formula  symmetry  method  refractive index at a wavelength of 589 nm
Ag2Au2Se7  C2  ML-r2SCAN+rVV10 shifted to the HSE06 gap  4.12
monoclinic Li3Sc2Cu10AsO12  C2/m  ML-r2SCAN shifted to the HSE06 gap  2.66
orthorhombic Cs3U4O12  Fdd2  ML-r2SCAN+U shifted to the HSE06 gap  2.07
trigonal BaScPuO6  P-31c  ML-r2SCAN shifted to the HSE06 gap  2.16
C12H30Cl3MnN6  R-3  ML-r2SCAN+rVV10 shifted to the HSE06 gap  1.63
Ba3CaSi2  Ibam  ML-r2SCAN shifted to the HSE06 gap  3.77
triclinic C11H11Br2P3O3  P-1  ML-r2SCAN+rVV10 shifted to the HSE06 gap  1.83
LiBr3  Pnma  ML-r2SCAN shifted to the HSE06 gap  2.51
rhombohedral ordered Sr2.5Ca0.5As0.5P1.5  R3m  ML-r2SCAN+rVV10 shifted to the HSE06 gap  3.25
hexagonal barium platinate (BaPtO3)  P6_3mc  ML-r2SCAN shifted to the HSE06 gap  2.22
monoclinic Na2H3PuO6  C2/m  ML-r2SCAN shifted to the HSE06 gap  1.91
monoclinic K2LiRuI6  C2/m  ML-r2SCAN+U+rVV10 shifted to the HSE06 gap  2.49
cubic ordered Mg0.5Cd0.5F2  Pa-3  ML-r2SCAN shifted to the HSE06 gap  1.52
monoclinic Tl3Ta2FeSe11  Cc  ML-r2SCAN+rVV10 shifted to the HSE06 gap  3.73
KNaGd5F17  Pmmm  ML-r2SCAN shifted to the HSE06 gap  1.51
triclinic Ge12H10ClF3O3  P-1  ML-r2SCAN+rVV10 shifted to the HSE06 gap  2.42